| crystal | symmetry | case | theory | remark | result |
|---|---|---|---|---|---|
| In0.1875Al0.125Ga0.6875As0.75P0.25/AlAs on GaSb(001) | - | - | ML-HSE06 with spin–orbit coupling | this method failed a lab check | conduction-band edge of AlAs above that of In₀.₁₈₇₅Al₀.₁₂₅Ga₀.₆₈₇₅As₀.₇₅P₀.₂₅ 0.4 eV |
| CsCl-type PrMg(110)/face-centered cubic Sr(110) junction | - | - | ML-r²SCAN+rVV10 | this method failed a lab check | ideal work of separation (W_sep) 1.1 J m-2 |
| Ta₃Bi₇O₁₈ | P1, triclinic | boron at an interstitial site (Bᵢ) | an ML model of the study of a defect (r²SCAN, against HSE06's band edges, with one trapped carrier's self-interaction removed) | further charges may be stable | defect formation energy (DFE) with EF at the center of the band gap, under defect-favoring growth conditions 0.6 eV |
| Bi₂GeSe₄ | R-3m, rhombohedral | neutral vacancy on the germanium sublattice (V_Ge), Ge-rich regime | ML-r2SCAN | - | defect formation energy 0.9 eV |
| a-Si₀.₄₉Y₀.₂₆Ti₀.₂₅O₀.₉₅N₀.₆₁ | - | - | an ML model of a learned potential | - | density 3.8 g/cm³ |
| BaOs on amorphous Al2O3 | - | - | ML-r2SCAN | a learned potential made the glass; this method failed a lab check | EWF 3.3 eV |
| CuTe₂ (2L) | - | - | ML-r²SCAN+rVV10 | this method failed a lab check | work of adhesion (Wad) 0.49 J m-2 |
| Al₂Ni₄TbLi | P-3, trigonal | - | ML-r2SCAN | 4f levels left out | predicted band gap 0.0 eV |
| C₁₀H₁₅Sb₃O₄ | Pc, monoclinic | - | ML-r²SCAN+rVV10 | - | enthalpy of formation -0.3 eV/atom |
| Ag (10-10) | P6₃/mmc, hexagonal | - | ML-r2SCAN | - | WF 4.3 eV |
| WMnZn₂O₆ | R3, rhombohedral | - | ML-r2SCAN | - | shear modulus G 53 GPa |
| monolayer PbI2 on HfSiS | - | - | ML-r²SCAN+rVV10 with HSE06 band edges | this method failed a lab check | electron barrier height 0.5 eV |